## BaSr3Ti4O12 in I4mm, tetragonal, S_i
an ML model of the study of a defect (r²SCAN, against HSE06's band edges) results
remark: further charges may be stable
defect's formation energy in mid-gap, under the growth that favours it: 4.1 eV

## Ga2SeO6 in P321, trigonal
ML-HSE results
predicted band gap: 3.5 eV

## orthorhombic PtGeSe(010)/tetragonal CuAlS2(110) interface
ML-r²SCAN+rVV10 results
remark: this method failed a lab check
work of separation: 0.6 J/m²

## GeWO5 in P-1, triclinic
ML-r²SCAN+rVV10 results
energy of formation: -2.1 eV per atom

## BeCaSi2As4 in I-4, tetragonal
ML-r²SCAN results
mean electron mass: 0.4 electron masses

## copper containing dissolved thallium at 450 kelvin
ML-r²SCAN results
free energy of segregation to grain boundaries: -0.8 eV

## P-3m1 CaZn2P2(0001) on Pmn21 Cu2ZnSiS4(110)
ML-r²SCAN+rVV10 with HSE06 band edges results
valence offset (film less substrate): 0.7 eV

## Co2FeGa in P4/mmm, tetragonal
ML-r²SCAN results
plasma frequency: 4.8 eV

## rhombohedral Ga2O3(01-12)/orthorhombic AlGaN2(100) [wurtzite (11-20)]
ML-r²SCAN+rVV10 with HSE06 band edges results
valence offset (film less substrate): -1.2 eV

## NiHf(BO3)2 in P2/c, monoclinic, V_O^{0}, O-rich
ML-r²SCAN+U results
defect formation energy: 6.6 eV

## CrTeBr in Pnma, orthorhombic
ML-r²SCAN and r²SCAN+rVV10 results
electronic permittivity: 9

## enargite Cu3AsS4(010)/hexagonal K3As(0001)
ML-r²SCAN+rVV10 with HSE06 band edges results
valence offset (film less substrate): -0.4 eV

## HfPu2O6 in P-3m1, trigonal
ML-r²SCAN results
mean electron mass: 6 electron masses

## In0.4375Al0.5625As/In0.1875Ga0.8125As0.5625Sb0.4375 interface, pseudomorphic on InP(001)
ML-HSE06 + spin-orbit coupling results
remark: this method failed a lab check
electron barrier from the first layer into the second: -0.2 eV

## Cr2GeAs in Pmn21, orthorhombic
ML-r²SCAN results
bulk modulus: 82 GPa

## cubic LaSn3(110)/tetragonal Zr3GeO8(101) interface
ML-r²SCAN+rVV10 results
remark: this method failed a lab check
work of separation: 1.5 J/m²

## TlSbSe2 in R-3m, rhombohedral
ML-r²SCAN results
shear modulus: 23 GPa

## Ge0.96875Sn0.03125/ZnS0.4375Se0.5625 interface, pseudomorphic on GaAs(110)
ML-HSE06 + spin-orbit coupling results
remark: this method failed a lab check
electron barrier from the first layer into the second: 0.1 eV

## In0.4375Al0.5625As0.625Sb0.375/ZnTe on ZnTe(001)
ML-HSE06 + spin-orbit coupling results
remark: this method failed a lab check
hole barrier from the first layer into the second: 0.2 eV

## a-Ta0.4Ba0.27Ti0.22W0.11O2.04
ML-r²SCAN+rVV10 results
remark: a learned potential made the glass
density: 6.2 g/cm³

## TiCu2Au3 in P4/mmm, tetragonal, (104) slab
ML-r²SCAN results
work function: 4.7 eV

## BaFeTeO6 in C2, monoclinic
ML-r²SCAN+U results
mean electron mass: 4 electron masses

## Ca3Si2Sn5S9 in P21/c, monoclinic
ML-r²SCAN+rVV10 results
predicted band gap: 0.6 eV

## amorphous Zr78B10Ta9Al3 oxynitride with 62% N
ML-r²SCAN+rVV10 results
remark: a learned potential made the glass
Young's modulus: 149 GPa